Estimates, from a fitted model

Columns: ML-estimated static permittivity; ML-estimated Young's modulus [GPa]; ML-estimated band gap [eV]
Nb0.8Fe0.2PbO3: 71 118 2.19
CaCo₀.₉₂Al₀.₁₆Si₁.₇₂Ge₀.₂O₆: 9 158 3.82
Ba5Nb4S15: 42 59 1.42
C1 Ge1: 10 368 2.58
monoclinic Br4 Te1 [C2/c, No. 15]: 9 14.8 2.39
Bi1 Ga1 O6 Se1: 26 156 3.63
Cs3PSe5Sn2: 12 20.4 1.83
Ge1 O6 Sm1 Ta1: 24 190 4.27
Al₀.₇₃B₀.₂₇As: 11 124 1.86
Ca5 O15 P1 Ta3: 23 154 4.70
C1 N1 S1: 4.4 14.2 3.67
Fe1 O6 Pt1 Sc2: 20 201 1.69
ZnSb2: 20 63 0.62
Fe2 Ho1 O6 Pr1: 27 210 1.94
Cu1 Gd1 O3: 27 177 1.12
Sr2CuSi2O7: 7.9 118 3.25
monoclinic Ho4 O4 S4 Ti1 [C2/m, No. 12]: 27 126 0.94
Mg1 Na2 O4 Zr1: 13 178 5.66
Ba5Cr3F19: 9 64 4.25
Cd₃As₁.₉₆P₀.₀₄: 22 52 0.19
Be1 Bi2 Cl2 I2 Te2: 17 22.8 1.13
Na5AlSe4 [Pbca]: 9 30.2 3.04
Ca₀.₈₄Sr₀.₁₆MnO₃: 37 247 1.44
La2 O6 Sr3: 26 122 4.96